Machine-learning estimates, not calculations

## Fdd2 Sr3As4(110) on Fm-3m RbF(100)
estimated r²SCAN+rVV10 results
work of separation: 0.43 J/m²

## fcc Ag (100) on top of B2 TiRe (110)
estimated r²SCAN+rVV10 results
work of separation: 3.27 J/m²